Estimated by a model fitted to DFT

4H-SiC, nearest-neighbor pair of a H atom at an interstitial site and Nb on the C site by estimated HSE06 -> binding energy when E_F lies at mid-gap 1.06 eV